Estimates, from a fitted model

Each compound, then its ML-estimated formation enthalpy [eV/atom]
potassium silicide K4Si: -0.07
intermetallic Ni3Pd2: -0.04
Li9Cr3Se2N3O13: -1.80
hafnium phosphide HfP (Pm-3m): -1.43
Te5Ge3 (P4/ncc): -0.12
iron lead fluoride FePb2F7: -2.47
gold sulfide AuS: -0.04
CsHI2F12: -1.72
chromium cobalt oxide CrCoO2: -1.76
yttrium silver selenide YAgSe2: -1.39
ordered Sn0.5Ge0.5Se2: -0.38
NbF2 (Fm-3m): -2.51
calcium oxide Ca2O3: -2.68
CdBiSCl2: -0.88
MnBi3: -0.04
H4Se4: -0.03
intermetallic Nb3Mo5: -0.10
rhodium bromide RhBr3: -0.59
vanadium gold nitride V2AuN: -0.65
CrWO6: -1.82
intermetallic AgSn3: -0.02
Ni3O2: -0.86
holmium oxide HoO2: -3.39
Na(CuSe)2: -0.55